Surrogate-model predictions

We ran ML-estimated HSE06 hybrid DFT on a Li–C defect pair (LiAl–CAs) in AlAs and found that its binding energy of the complex for (C_As-Li_Al)^-3 from C_As^-1 + Li_Al^-2 (positive = bound) is -0.94 eV. When a Sb–Ge defect pair (SbSi–GeSi) in β-Si3N4 (space group P63/m) is calculated with ML-estimated HSE06 hybrid DFT, the binding energy of the complex for E_F = E_v + E_g/2 (positive = bound) is -0.04 eV. We ran estimated HSE06 hybrid DFT on a Sn–C defect pair (SnCu–CCu) in cuprite Cu2O and found that its binding energy of the complex for n-type limit, E_F = E_c (positive = bound) is 0.54 eV. When a defect pair of interstitial vanadium and S at a substitutional site in Si is calculated with ML-estimated HSE06 hybrid DFT, the binding energy of the complex for n-type limit, E_F = E_c (positive = bound) is 1.65 eV. We ran ML-predicted HSE06 hybrid DFT on a Lu–B defect pair (LuSi–BC) in 4H-SiC and found that its binding energy of the complex for (B_C-Lu_Si)^+1 from B_C^0 + Lu_Si^+1 (positive = bound) is 1.62 eV. When a Li–Br defect pair (LiGa–BrP) in GaP is calculated with ML-predicted HSE06 hybrid DFT, the binding energy of the complex for (Br_P-Li_Ga)^-2 from Br_P^0 + Li_Ga^-2 (positive = bound) is 0.92 eV. When a Be–In defect pair (Be_i–In_Ti) in tetragonal SrTiO3 is calculated with ML-HSE06 hybrid DFT, the binding energy of the complex for neutral defects (positive = bound) is 3.13 eV. We ran estimated HSE06 hybrid DFT on a N–Cu defect pair (NO–CuSi) in tetragonal ZrSiO4 (space group I41/amd) and found that its binding energy of the complex for neutral defects (positive = bound) is 2.56 eV. When a Sn–Ru defect pair (SnGe–RuGe) in zincblende Si0.5Ge0.5 (space group F-43m) (ordered alloy phase) is calculated with ML-predicted HSE06 hybrid DFT, the binding energy of the complex for neutral defects (positive = bound) is 0.11 eV. When a Ni–Si defect pair (Ni_i–Si_Al) in corundum (Al2O3) is calculated with ML-HSE06 hybrid DFT, the binding energy of the complex for (Si_Al-Ni_i)^+1 from Si_Al^+1 + Ni_i^0 (positive = bound) is 0.4 eV. When Mg on Hf's site next to Te on O's site in HfO2 (space group Pca21) is calculated with ML-predicted HSE06 hybrid DFT, the binding energy of the complex for (Mg_Hf-Te_O)^+4 from Mg_Hf^0 + Te_O^+4 (positive = bound) is 4.26 eV. We ran estimated HSE06 hybrid DFT on La on Zn's site next to Sn on Ga's site in InGaZnO4 (space group P2/m) (an ordered alloy) and found that its binding energy of the complex for neutral defects (positive = bound) is -0.29 eV. When Mo on In's site next to W on In's site in bixbyite In2O3 (space group Ia-3) is calculated with ML-estimated HSE06 hybrid DFT, the binding energy of the complex for (Mo_In-W_In)^+6 from Mo_In^+3 + W_In^+3 (positive = bound) is -2.61 eV. When F on As's site next to Mn on Ga's site in CuAu-I ordered InGaAs2 (space group P-4m2) (an ordered alloy) is calculated with ML-HSE06 hybrid DFT, the binding energy of the complex for (F_As-Mn_Ga)^0 from F_As^+1 + Mn_Ga^-1 (positive = bound) is 1.06 eV. When a Se–S defect pair (SeO–SO) in α-quartz SiO2 (space group P3221) is calculated with ML-estimated HSE06 hybrid DFT, the binding energy of the complex for (S_O-Se_O)^+2 from S_O^+1 + Se_O^+1 (positive = bound) is 0.76 eV. We ran ML-estimated HSE06 hybrid DFT on Al on Ge's site next to interstitial K in alpha-quartz GeO2 (space group P3121) and found that its binding energy of the complex for neutral defects (positive = bound) is 4.97 eV. We ran ML-estimated HSE06 hybrid DFT on a H–Ga defect pair (H_i–Ga_i) in GaN and found that its binding energy of the complex for n-type limit, E_F = E_c (positive = bound) is 1.77 eV. When P on Se's site next to P on Se's site in 2H-WSe2 (space group P63/mmc) is calculated with surrogate HSE06 hybrid DFT, the binding energy of the complex for (P_Se-P_Se)^-2 from P_Se^-1 + P_Se^-1 (positive = bound) is -0.25 eV. We ran surrogate HSE06 hybrid DFT on a Cu–B defect pair (Cu_i–B_Ge) in Ge and found that its binding energy of the complex for (B_Ge-Cu_i)^0 from B_Ge^-1 + Cu_i^+1 (positive = bound) is 0.39 eV. We ran estimated HSE06 hybrid DFT on a S–Nb defect pair (SP–NbIn) in InP and found that its binding energy of the complex for neutral defects (positive = bound) is 0.35 eV. When a vacancy–As defect pair (VAl–AsN) in AlN is calculated with estimated HSE06 hybrid DFT, the binding energy of the complex for neutral defects (positive = bound) is 4.35 eV. When a Te–In defect pair (TeO–InGa) in beta-Ga2O3 (space group C2/m) is calculated with ML-estimated HSE06 hybrid DFT, the binding energy of the complex for (In_Ga-Te_O)^0 from In_Ga^0 + Te_O^0 (positive = bound) is -0.04 eV. We ran ML-estimated HSE06 hybrid DFT on Mg on Sn's site next to interstitial O in alpha-SnO (space group P4/nmm) and found that its binding energy of the complex for (Mg_Sn-O_i)^0 from Mg_Sn^0 + O_i^0 (positive = bound) is 0.66 eV. We ran ML-predicted HSE06 hybrid DFT on a N–Mn defect pair (N_i–Mn_i) in zincblende BAs and found that its binding energy of the complex for E_F = E_v + E_g/2 (positive = bound) is 1.81 eV.